compound  symmetry  case  method  remark  result
C15H12ClN3O5  P21  -  ML-r²SCAN+rVV10  -  heat of formation -0.16 eV atom⁻¹
La4Bi2O9  P1, triclinic  Mn on the Bi site  an ML model of the study of a defect (r²SCAN, against HSE06's band edges)  further charges may be stable  defect formation energy (DFE) with EF at the center of the band gap, under defect-favoring growth conditions 0.78 eV
NpGe2Si2  I4/mmm, tetragonal  -  ML-DFT-r2SCAN  -  heat of formation -0.17 eV atom⁻¹
ScAlTe3  Cc, monoclinic  -  ML-DFT-HSE06  -  electronic part of the relative permittivity (εel) 7.70
Ag3Sn  Cmcm, orthorhombic  -  ML-PBEsol + SOC  -  resistivity ρ at 300 K 10.0 uOhm cm
a-Si0.95Al0.05O1.247N0.485  -  -  ML-r²SCAN with HSE06's shift  a learned potential made the glass; this method failed a lab check  predicted Tauc gap 5.63 eV
Sr4Ca2As3H3  P4/nmm, tetragonal  (101) surface  ML-DFT-r2SCAN  -  E_vac − E_VBM 3.14 eV
CuSn(SO4)2  P-1, triclinic  native O interstitial  ML-DFT-HSE06  further charges may be stable  (+1/0) CTL above the VBM 0.82 eV
a-Si0.8Ti0.11Sc0.09O1.257N0.465  -  -  ML-DFT-r2SCAN  a learned potential made the glass  formation energy per atom (ΔEf) -2.41 eV atom⁻¹
PtSb2S4  P-1  -  ML-r²SCAN+rVV10  without LO-TO splitting  highest optical phonon frequency at Γ 373 cm^-1
amorphous B0.5Ga0.5O0.91N0.39 on Ga2AsP  -  -  ML-r²SCAN with hybrid band edges  a learned potential made the glass; this method failed a lab check  electron injection barrier 1.26 eV
Lu2SnC  R-3m  -  ML-DFT-r2SCAN  -  heat of formation -0.69 eV atom⁻¹
BaPdGe2  Cmcm, orthorhombic  neutral Ge monovacancy, at the Ge-rich extreme  ML-DFT-r2SCAN  -  defect formation energy 1.13 eV
NbRh2Au  P4/mmm  (110) surface  ML-DFT-r2SCAN  -  specific surface energy 2.16 J/m²
K3NaReClO5  P212121  at 300 K  ML-r²SCAN+rVV10  -  lattice thermal conductivity κ_pure of isotopically pure material 0.75 W/mK
Mg4ScN5  Immm, orthorhombic  (105) surface  an ML model of the study of adsorption in HSE06+D4 (starting from r²SCAN's structures)  -  E_ads of OH (HSE06+D4) -0.63 eV
amorphous 29Al2O3-47.7BaO-23.2HfO2 (mol%)  -  -  ML-DFT-r2SCAN  a learned potential made the glass  static dielectric constant 12.3
cubic Ir(100)/orthorhombic TiGe2(111) junction  -  -  ML-r²SCAN+rVV10  this method failed a lab check  work of separation 4.49 J/m²
GaN(000-1)/PdSb2 interface  -  -  ML-r²SCAN with HSE06 band edges  this method failed a lab check  n-type Schottky barrier height 1.73 eV
MgSiN2  I-42d, tetragonal  -  ML-DD-r²SCANH with spin-orbit coupling  -  predicted band gap 5.78 eV
Hg0.125Zn0.875Se0.3125Te0.6875/In0.5625Al0.4375As heterojunction, pseudomorphic on In0.8125Al0.1875P(001)  -  -  ML-HSE06 + SOC  this method failed a lab check  conduction band lineup (In0.5625Al0.4375As measured from Hg0.125Zn0.875Se0.3125Te0.6875) -0.34 eV
SnGe2O5  Cmmm, orthorhombic  -  ML-r²SCAN+rVV10  -  shear modulus of elasticity 75 GPa
Y8Al7VO24  P-1  -  ML-DFT-r2SCAN  -  predicted band gap 0.99 eV
KTaAs4P2  P-3, trigonal  -  ML-r²SCAN+rVV10  -  isotopically pure average lattice thermal conductivity at 300 K (r2SCAN, BTE) 2.89 W/mK